Output of a DFT surrogate for real and hypothetical materials (not first-principles results)

BaSc3B2 (P6/mmm) | ML-r2SCAN meta-GGA | lowest plasma frequency: 1.59 eV
PdRh2S (P4/mmm) | ML-r2SCAN meta-GGA | lowest plasma frequency: 3.70 eV
AuRhNb (P4/nmm) | ML-r2SCAN+rVV10 | lowest plasma frequency: 3.34 eV
Fe4Ge2LaNi3Pt2 (P-3m1) | ML-r2SCAN meta-GGA | lowest plasma frequency: 1.93 eV